a-Al16P6Te35Se43 (at.%) / ML-r²SCAN+rVV10 (remark: a learned potential made the glass) / elastic modulus (E): 20.1 GPa
a-SiO2–MgO–Ga2O3 (83.2 mol% SiO2, 11.6 mol% MgO, 5.3 mol% Ga2O3) / ML-r²SCAN+rVV10 (remark: a learned potential made the glass) / elastic modulus (E): 69 GPa
a-Al2O3–In2O3–ZnO–Ga2O3 (28.1 mol% Al2O3, 21.9 mol% In2O3, 43.8 mol% ZnO, 6.2 mol% Ga2O3) / ML-r²SCAN+rVV10 (remark: a learned potential made the glass) / elastic modulus (E): 112 GPa
a-Al2O3–Nb2O5–TiO2 (55.7 mol% Al2O3, 33 mol% Nb2O5, 11.3 mol% TiO2) / ML-r²SCAN+rVV10 (remark: a learned potential made the glass) / elastic modulus (E): 121 GPa
amorphous Hf72La15N13 oxide / ML-r²SCAN+rVV10 (remark: a learned potential made the glass) / elastic modulus (E): 129 GPa
a-TiO2–HfO2–Al2O3 (52.3 mol% TiO2, 45.1 mol% HfO2, 2.6 mol% Al2O3) / ML-r²SCAN+rVV10 (remark: a learned potential made the glass) / elastic modulus (E): 136 GPa
a-Sb35Se35S30 (at.%) / ML-r²SCAN+rVV10 (remark: a learned potential made the glass) / elastic modulus (E): 18.7 GPa
a-La43C57 (at.%, ρ = 2.660 g/cm³) / ML-r²SCAN+rVV10 (remark: a learned potential made the glass) / elastic modulus (E): 97 GPa